# Machine-learning estimates (not first-principles results)

When W(110) on a KCl(110) substrate is calculated with ML-r2SCAN+rVV10 (remark: this method failed a lab check), the ideal work of separation (W_sep) is 0.5 J/m^2.